Calculated results with some random noise added

Formula; Space group; Case; Theory; Remark; Result
GaSb; -; interstitial Ar atoms in the 0 charge state, zinc-blende; approximate HSE06; -; migration barrier (in all three dimensions) 1.17 eV
4H-SiC; P63mc; V_Si-V_Si pair; approximate HSE06; "v_Si–v_Si(-1) can rearrange into a lower defect; the host may rearrange around v_Si–v_Si(-1); v_Si can rearrange into a lower defect"; association energy for v_Si(-1) + v_Si(0) → v_Si–v_Si(-1) 0.02 eV
wurtzite ZnO; -; lithium substituting for zinc next to sulfur at an oxygen site; approximate HSE06; -; +1/-1 charge-state transition energy above the VBM 0.86 eV
zinc-blende GaAs; F-43m; As on the Ga sublattice in the first coordination shell of a vacancy on the Ga sublattice; approximate HSE06; As_Ga–v_Ga can rearrange into a lower defect; transition level above valence band (0/-1) 0.2 eV
silicon; -; first-neighbour pair formed by Se at a site normally held by Si and substitutional Zn on the Si site; approximate HSE06; -; binding energy, neutral complex from neutral partners 2.85 eV
beta-Si3N4; P63/m; substitutional P on the Si site in the first coordination shell of the V_N defect; approximate HSE06; P_Si–v_N can rearrange into a lower defect; association energy for P_Si(-1) + v_N(-2) → P_Si–v_N(-3) 2.92 eV
h-BN; -; Al on the B sublattice paired with a single O atom replacing N at nearest-neighbour distance; approximate HSE06; -; energy released by the reaction Al_B(0) + O_N(0) → Al_B–O_N(0) 2.51 eV
monoclinic ZrO2; -; Ca on Zr's site next to a vacancy of O; approximate HSE06; -; complex binding energy, Ca_Zr(-2) + v_O(0) → Ca_Zr–v_O(-2) 0.11 eV
wurtzite BeO; -; Li on Be's site next to interstitial H; approximate HSE06; -; ε(0/-2) referenced to the valence band edge 6.73 eV
β-Ga2O3; -; C on O's site next to Sn on Ga's site; approximate HSE06; -; reaction energy gain for C_O(-2) + Sn_Ga(+1) → C_O–Sn_Ga(-1) 1.54 eV
C; Fd-3m; first-neighbour pair formed by an empty C lattice site and substitutional Sn on the C site; approximate HSE06; -; ε(+2/+1) above the valence band maximum 0.28 eV
corundum (Al2O3); -; C_O-V_O pair; approximate HSE06; the host may rearrange around C_O–v_O(-2); thermodynamic -1/-2 level above the valence band 5.77 eV
CaF2; Fm-3m; V_Ca-V_Ca complex; approximate HSE06; "the host may rearrange around v_Ca–v_Ca(0); the host may rearrange around v_Ca(0)"; binding energy for all-neutral constituents 1.28 eV
low quartz (SiO2); -; germanium in place of one silicon atom paired with substitutional nitrogen on the oxygen sublattice; approximate HSE06; -; fixed-charge binding energy (q = +2) 0.52 eV
monoclinic HfO2; P21/c; Sc replacing a Hf atom beside Mg at a Hf site; approximate HSE06; -; charge-neutral pair binding energy 1.1 eV
wurtzite GaN; -; Ca atom occupying a Ga site paired with a vacancy on the N site; approximate HSE06; -; binding energy (positive if they attract) (between neutral defects) 4.09 eV